Provenance: each value below was estimated by a machine-learned model emulating the named method, and none was calculated or measured. Some random noise has been added.

Method: ML-predicted HSE06; property: binding energy; structure: the nearest-neighbour configuration of the Al-on-Ti substitution and the C_O substitutional defect in rutile TiO2 (remark: all defects neutral); value: -0.6 eV.
For a defect pair in rutile GeO2 with the Li interstitial next to C on the O sublattice, ML-predicted HSE06 gives the binding energy (neutral pair relative to its separate neutral parts, positive if bound) as 1.9 eV.
According to ML-predicted HSE06, the pair stabilization energy (energy saved by combining two neutral defects into a neutral complex) for the Si-on-O substitution adjacent to La occupying one In site in bixbyite In2O3 equals about 0.0 eV.
Result for a single Ru atom replacing In in the first coordination shell of an extra Fe atom between lattice sites in bixbyite In2O3, ML-predicted HSE06 level, defect binding energy (pair and separate parts all uncharged, positive means bound): 0.48 eV.
For the defect-defect binding energy of the Mo_i defect immediately neighbouring the Sb-on-O substitution in α-Al2O3 (remark: all defects neutral), ML-predicted HSE06 yields 4.5 eV.
Q: What is the ML-predicted HSE06 neutral-state binding energy for the Pt_i defect next to a single O interstitial in GaSb (F-43m)? A: about 1.1 eV.
What does ML-predicted HSE06 give for the pair stabilization energy (energy saved by combining two neutral defects into a neutral complex) of the 1NN complex of Bi occupying one Cu site with the Ni_i defect in Cu2O (Pn-3m)? about 1.5 eV.
Using ML-predicted HSE06, we find that the pair binding strength (energy by which the neutral pair lies below its separate neutral constituents) for the centre in 3C-SiC resulting from the capture of an extra Ag atom between lattice sites by the Si monovacancy is about 9.02 eV.
